At the ML-DFT-r2SCAN level, NaK3O2 [Ibam, #72] (absolute temperature 300 K) shows an isochoric heat capacity per unit volume of 2.0 MJ/(m³ K).

At the ML-DFT-r2SCAN level, SnWO4 (stannous tungstate) [I4_1/amd, #141] (absolute temperature 300 K) shows an isochoric heat capacity per unit volume of 2.1 MJ/(m³ K).

At the ML-r2SCAN+rVV10 level, Mg2In2S5 [P2/c, #13] (absolute temperature 300 K) shows an isochoric heat capacity per unit volume of 1.7 MJ/(m³ K).

At the ML-r2SCAN+rVV10 level, MgGa2Te4 [I-42m, #121] (absolute temperature 300 K) shows an isochoric heat capacity per unit volume of 1.2 MJ/(m³ K).

According to ML-DFT-r2SCAN, AlNbO4 (aluminium niobate) [I4_1md, #109] (absolute temperature 300 K) has an isochoric heat capacity per unit volume of 2.8 MJ/(m³ K).

At the ML-DFT-r2SCAN level, Pt2Sc2O7 [Fd-3m, #227] (absolute temperature 300 K) shows an isochoric heat capacity per unit volume of 2.8 MJ/(m³ K).

At the ML-r2SCAN+rVV10 level, CsPaOSe2 [P2_1/m, #11] (absolute temperature 300 K) shows an isochoric heat capacity per unit volume of 1.2 MJ/(m³ K).

According to ML-DFT-r2SCAN, Cd2FeInO6 [P2_1/c, #14] (absolute temperature 300 K) has an isochoric heat capacity per unit volume of 3.0 MJ/(m³ K).

According to ML-DFT-r2SCAN, MnBi2S4 [Pnma, #62] (absolute temperature 300 K) has an isochoric heat capacity per unit volume of 1.6 MJ/(m³ K).

According to ML-r2SCAN+rVV10, Mg4Se3S [Pmn2_1, #31] (absolute temperature 300 K) has an isochoric heat capacity per unit volume of 1.5 MJ/(m³ K).

At the ML-DFT-r2SCAN level, BAl7O12 [R-3, #148] (absolute temperature 300 K) shows an isochoric heat capacity per unit volume of 3.0 MJ/(m³ K).

According to ML-DFT-r2SCAN, Ba6Mg11F34 [P-1, #2] (absolute temperature 300 K) has an isochoric heat capacity per unit volume of 2.7 MJ/(m³ K).

According to ML-DFT-r2SCAN, Ca2Ta2O7 (calcium pyrotantalate) [P2_12_12, #18] (absolute temperature 300 K) has an isochoric heat capacity per unit volume of 2.5 MJ/(m³ K).

According to ML-DFT-r2SCAN, SrCa3Sn2 [Pmc2_1, #26] (absolute temperature 300 K) has an isochoric heat capacity per unit volume of 1.2 MJ/(m³ K).

According to ML-DFT-r2SCAN, NiSbS3 [C2/m, #12] (absolute temperature 300 K) has an isochoric heat capacity per unit volume of 1.9 MJ/(m³ K).

According to ML-DFT-r2SCAN, MgB2C2 [Pmmn] (at 300 K) has an isochoric heat capacity per unit volume of 2.2 MJ/(m³ K).

At the ML-r2SCAN+U level, RuRh(PO4)2 [P2_1/m, #11] (absolute temperature 300 K) shows an isochoric heat capacity per unit volume of 2.3 MJ/(m³ K).

According to ML-r2SCAN+rVV10, Ba2GeTe2S2 [Fdd2, #43] (absolute temperature 300 K) has an isochoric heat capacity per unit volume of 1.2 MJ/(m³ K).

At the ML-DFT-r2SCAN level, RaFe2PdO5 [P4/mbm, #127] (absolute temperature 300 K) shows an isochoric heat capacity per unit volume of 2.5 MJ/(m³ K).

At the ML-r2SCAN+rVV10 level, Mg3ZnSe2S2 [I-42m] (at 300 K) shows an isochoric heat capacity per unit volume of 1.6 MJ/(m³ K).

According to ML-r2SCAN+rVV10, TiRuS3 [Pm, #6] (absolute temperature 300 K) has an isochoric heat capacity per unit volume of 2.2 MJ/(m³ K).

At the ML-r2SCAN+U+rVV10 level, ZnSb2F12 (zinc hexafluoroantimonate) [Ibam, #72] (absolute temperature 300 K) shows an isochoric heat capacity per unit volume of 2.5 MJ/(m³ K).

At the ML-DFT-r2SCAN level, BaZrTeO6 [P312] (at 300 K) shows an isochoric heat capacity per unit volume of 1.9 MJ/(m³ K).

According to ML-r2SCAN+U, BaMoSbO6 [P-31c] (at 300 K) has an isochoric heat capacity per unit volume of 2.0 MJ/(m³ K).

According to ML-DFT-r2SCAN, Y5GeS2O8 [P2_1/c, #14] (absolute temperature 300 K) has an isochoric heat capacity per unit volume of 2.3 MJ/(m³ K).

At the ML-DFT-r2SCAN level, Mg4TiTeWO11 [Fm-3m, #225] (absolute temperature 300 K) shows an isochoric heat capacity per unit volume of 2.8 MJ/(m³ K).

According to ML-DFT-r2SCAN, Rb2TiGe3O9 [P21/c] (at 300 K) has an isochoric heat capacity per unit volume of 2.1 MJ/(m³ K).

At the ML-DFT-r2SCAN level, Li7VO6 [R3, #146] (absolute temperature 300 K) shows an isochoric heat capacity per unit volume of 3.3 MJ/(m³ K).

According to ML-DFT-r2SCAN, Ba2SrIrO6 [Fm-3m] (at 300 K) has an isochoric heat capacity per unit volume of 2.2 MJ/(m³ K).

At the ML-DFT-r2SCAN level, ScGaO3 [R-3c, #167] (absolute temperature 300 K) shows an isochoric heat capacity per unit volume of 3.0 MJ/(m³ K).

At the ML-DFT-r2SCAN level, Ga2Al2Cr2O9 [Pbam] (at 300 K) shows an isochoric heat capacity per unit volume of 2.8 MJ/(m³ K).